Estimated by a model fitted to DFT

ML-estimated r2SCAN+rVV10 predicts that ScB12 (100) deposited on Gd3NbO7 (010) (remark: this method failed a lab check: work of separation) has a work of separation of 1.4 J/m².